Estimated by a model fitted to DFT

{"compound": "germanium", "system": "boron-lithium pair (B_{Ge}–Li_{Ge})", "method": "surrogate HSE06", "remark": "shallow levels aren't counted", "transition level above valence band (-1/-2) [eV]": 0.22}
{"compound": "diamond (carbon)", "system": "boron-hydrogen pair (B_{C}–Hᵢ)", "method": "ML-estimated HSE06", "remark": "shallow levels aren't counted", "transition level above valence band (0/-1) [eV]": 3.82}